Estimated by a model fitted to DFT

At the ML-predicted r2SCAN+rVV10 level, P63/mmc Ho(0001) on P63mc GaN(10-10) (remark: this method failed a lab check: work of separation) shows a separation work of 3.07 J/m^2. According to ML-predicted r2SCAN+rVV10, TaB2(10-12) on PmPo(100) has a separation work of 2.27 J/m^2. At the ML-predicted r2SCAN+rVV10 level, Im-3m Ra(110) on Pm-3m TmAu(110) shows a separation work of 1.31 J/m^2. At the ML-predicted r2SCAN+rVV10 level, InI(010) on rhombohedral Ga2O3(10-11) shows a separation work of 0.72 J/m^2. At the ML-predicted r2SCAN+rVV10 level, ThIr5(0001) on rhombohedral Al2O3(01-12) (remark: this method failed a lab check: work of separation) shows a separation work of 2.05 J/m^2. At the ML-predicted r2SCAN+rVV10 level, Ti5Si4(001) on FePd(001) shows a separation work of 4.55 J/m^2. At the ML-predicted r2SCAN+rVV10 level, Mg(0001) on V2C(111) (ζ-Fe2N structure) (remark: this method has passed no lab check, and failed one on pairs that react) shows an ideal work of separation (W_sep) of 2.38 J/m^2. At the ML-predicted r2SCAN+rVV10 level, HfMo2(100) on SrO2(001) (remark: this method failed a lab check: work of separation) shows a separation work of 4.76 J/m^2. According to ML-predicted r2SCAN+rVV10, CaMg2Bi2(0001) on YN(100) has a separation work of 0.92 J/m^2. According to ML-predicted r2SCAN+rVV10, NbSi2(10-10) on ZrSe2(0001) (remark: this method failed a lab check: work of separation) has a separation work of 1.25 J/m^2. At the ML-predicted r2SCAN+rVV10 level, YSe(100) on LaN(100) (remark: this method failed a lab check: work of separation) shows a separation work of 0.92 J/m^2. According to ML-predicted r2SCAN+rVV10, W2C(101) on NaBr(110) (remark: this method failed a lab check: work of separation) has a separation work of 0.92 J/m^2. At the ML-predicted r2SCAN+rVV10 level, Be(10-11) on V8N(100) shows a separation work of 4.79 J/m^2. According to ML-predicted r2SCAN+rVV10, Pm-3n Nb3Sn(100) on Fm-3m InTe(111) has a separation work of 2.38 J/m^2. According to ML-predicted r2SCAN+rVV10, Cr(110) on FeGa3(111) (remark: this method failed a lab check: work of separation) has a separation work of 3.16 J/m^2. According to ML-predicted r2SCAN+rVV10, Hf2N2S(0001) on BiAlO3(11-20) has a separation work of 1.51 J/m^2. According to ML-predicted r2SCAN+rVV10, CrSi2(10-10) on AlSb(110) has a separation work of 1.99 J/m^2. According to ML-predicted r2SCAN+rVV10, Be(10-11) on SrAgP(10-10) (remark: this method failed a lab check: work of separation) has a separation work of 1.07 J/m^2. At the ML-predicted r2SCAN+rVV10 level, Ce(001) on Nb2O5(110) (B-type pentoxide structure) (remark: this method failed a lab check: a work of adhesion's change between two substrates) shows an ideal work of separation (W_sep) of 3.05 J/m^2. According to ML-predicted r2SCAN+rVV10, CoGe2(110) on CoSi(111) has a separation work of 3.53 J/m^2. According to ML-predicted r2SCAN+rVV10, Ra(110) on V2C(110) has a separation work of 2.05 J/m^2. At the ML-predicted r2SCAN+rVV10 level, Imma BaAg2(011) on P6/mmm SrAg5(0001) shows a separation work of 1.35 J/m^2. At the ML-predicted r2SCAN+rVV10 level, P6/mmm La10Si8O3(10-10) on P4/ncc Sr3SiO5(110) (remark: this method failed a lab check: work of separation) shows a separation work of 1.23 J/m^2. According to ML-predicted r2SCAN+rVV10, Hf5Al3N(10-10) on CaF2(110) (remark: this method failed a lab check: work of separation) has a separation work of 0.82 J/m^2.